Estimates, from a fitted model

# ML-estimated thermal conductivity k [W/(m K)]; ML-estimated formation enthalpy [eV/atom]; ML-estimated Debye temperature [K]
ZnCuSi = 65 -0.08 378
Hf(SeO$_3$)$_2$ = 2.77 -1.87 254
HfCoSe$_3$ = 2.44 -0.98 215
Cu$_3$LaSe$_4$ = 6.4 -0.83 225
Sn$_9$P$_5$I$_6$ = 0.94 -0.32 165
Ca2NiF6 = 3.43 -3.54 480
Pnma Sr2MgS3 = 2.81 -2.19 340
cubic NiBr (F$\bar{4}$3m) = 14.2 -0.46 174